Rough figures, taken from calculations and perturbed at random

approximate HSE06 hybrid DFT run on β-Si3N4 (space group P63/m), Al on Si's site next to C on N's site finished: charge-state transition level (0/−) referenced to the VBM = 2.3 eV
approximate HSE06 hybrid DFT run on 4H-silicon carbide (space group P63mc), V_C-B_Si finished: charge-state transition level (+/0) referenced to the VBM = 2.13 eV
approximate HSE06 hybrid DFT run on HZO (space group Pc), W_Hf-Al_Hf, ordered alloy phase finished: charge-state transition level (−/2−) referenced to the VBM = 4.84 eV
approximate HSE06 hybrid DFT run on monoclinic HfO2 (space group P21/c), C on O's site next to W on Hf's site (remark: C_O–W_Hf can rearrange into a lower defect) finished: charge-state transition level (0/−) referenced to the VBM = 4.3 eV
approximate HSE06 hybrid DFT run on wurtzite gallium(III) nitride, Sn_Ga-S_N finished: association energy (isolated defects minus complex) for S_N^{+} + Sn_Ga^{+} + e⁻ → (S_N-Sn_Ga)^{+} = -0.94 eV
approximate HSE06 hybrid DFT run on IGZO (space group P2/m), V_In-Si_Ga, ordered alloy phase (remark: Si_Ga–v_In(+1) can rearrange into a lower defect; the host may rearrange around Si_Ga–v_In(+1); Si_Ga–v_In can rearrange into a lower defect) finished: charge-state transition level (+/−) under the CBM = 1.91 eV
approximate HSE06 hybrid DFT run on alpha-aluminum oxide (space group R-3c), Mg_Al-Ga_Al finished: charge-state transition level (2+/+) referenced to the VBM = 0.04 eV
approximate HSE06 hybrid DFT run on diamond cubic silicon, Cr_i-Au_Si finished: association energy (isolated defects minus complex) for Au_Si^{0} + Cr_i^{+} → (Au_Si-Cr_i)^{+} = 1.19 eV